1. amorphous Sr$_{0.61}$Si$_{0.34}$Ta$_{0.05}$O$_{0.8}$N$_{0.41}$: ML-DFT (r2SCAN) (remark: a learned potential made the glass) formation energy -2.43 eV/atom